# Learned estimates of DFT results (not first-principles results)

## interface of Ge<sub>0.09375</sub>Si<sub>0.90625</sub> with Sn<sub>0.09375</sub>Si<sub>0.90625</sub> (substrate: Si<sub>0.5</sub>Ge<sub>0.5</sub>(110))
ML-HSE06 with spin–orbit coupling results
remark: this method failed a lab check
electron barrier from Si<sub>0.90625</sub>Ge<sub>0.09375</sub> into Si<sub>0.90625</sub>Sn<sub>0.09375</sub>: 0.01 eV